| Crystal | Symmetry | Functional | Result |
|---|---|---|---|
| Ba3Ag3Pd8 | No. 71 | ML-r²SCAN | reflectance at 650 nm 50.3 % |
| NaTl2O2(AsO4) | No. 15 | ML-r²SCAN | energy separation to the next conduction band 2.25 eV |
| DyYCu2Se | No. 131 | ML-r²SCAN | real part of the dielectric constant at a wavelength of 633 nm -4.2 |
| Ca2Zn2SnSi | No. 187 | ML-r²SCAN | reflectance at 633 nm 58.8 % |
| Y3ZrMg2 | No. 123 | ML-r²SCAN | position of the lowest plasmon resonance 12.1 eV |
| La2CsAl7 | P-4m2 | ML-r²SCAN | product of electrical resistivity ρ and carrier mean free path λ 44.4 ×10⁻¹⁶ Ω m² |
| Si2Ni4Ir | No. 194 | ML-r²SCAN | Fermi-level density of states 0.516 per eV per atom |
| SrIn4CoNiPt | No. 11 | ML-r²SCAN | total solar absorptance of an opaque surface 40.5 % |